# Properties predicted by machine learning for real and hypothetical materials (not calculations)

We ran ML-r2SCAN on a neutral Ru-site vacancy (V<sub>Ru</sub>) in KBaRuH<sub>6</sub> (I-4m2, #119) (Ru-rich) and found that its formation energy is 1.34 eV. We ran ML-r²SCAN+rVV10 on CdF(OH) (2L) (remark: this method failed a lab check) and found that its work of separation is 0.547 J m⁻². When the hexagonal BaAgP (10-10)/trirutile MgSb<sub>2</sub>O<sub>6</sub> (100) interface is calculated with ML-r²SCAN+rVV10 with HSE06 band edges, the valence band step from MgSb<sub>2</sub>O<sub>6</sub> to BaAgP is 3.50 eV. We ran ML-r2SCAN on a RhPb<sub>2</sub>/SiGe (110) Schottky contact and found that its interfacial energy is 0.28 J m⁻².